Estimates for ideal, clean interfaces

Formula & Method & Remark & Ideal work of separation [J m-2] \\
\hline
orthorhombic HfSi (210)/cubic Ar (100) stack & estimated r²SCAN+rVV10 & this method failed a lab check: work of separation & 0.17 \\
P6/mmm YCo5(0001) on Fm-3m KCl(110) & estimated r²SCAN+rVV10 & this method failed a lab check: work of separation & 0.64 \\
cubic LaRu$_2$ (111)/tetragonal WSi$_2$ (001) stack & estimated r²SCAN+rVV10 & - & 3.41 \\
I4/mcm Ta2Ni(110) on Im-3m V(110) & estimated r²SCAN+rVV10 & - & 5.18 \\
hexagonal Hf (10$\bar{1}$0)/cubic CaO (100) stack & estimated r²SCAN+rVV10 & this method failed a lab check: work of separation & 1.44 \\
orthorhombic Cu$_3$Ge (100)/hexagonal Co (0001) stack & estimated r²SCAN+rVV10 & - & 3.4 \\
rutile IrO$_2$ (110)/orthorhombic NbB (001) stack & estimated r²SCAN+rVV10 & - & 4.17 \\
cubic Cs₂TeCl₆(100)/rhombohedral BaSnF₆(101̄0) stack & estimated r²SCAN+rVV10 & - & 0.34 \\
trigonal MgAl$_2$C$_2$ (10$\bar{1}$1)/monoclinic MgWO$_4$ (010) stack & estimated r²SCAN+rVV10 & - & 1.12 \\
orthorhombic Pt$_2$Ge$_3$ (001)/orthorhombic Y$_3$GaO$_6$ (110) stack & estimated r²SCAN+rVV10 & this method failed a lab check: work of separation & 1.22 \\
orthorhombic PtSi (011)/cubic HoTl (110) stack & estimated r²SCAN+rVV10 & - & 2.48 \\
Pbam Ti9Se2(010) on P63/mmc Be(0001) & estimated r²SCAN+rVV10 & - & 2.15 \\